Estimates for ideal, clean interfaces

ML-predicted r2SCAN+rVV10 gives tetragonal Hf₃Si₂ (100)/hexagonal Be (0001) an interfacial work of separation of 2.93 J/m^2.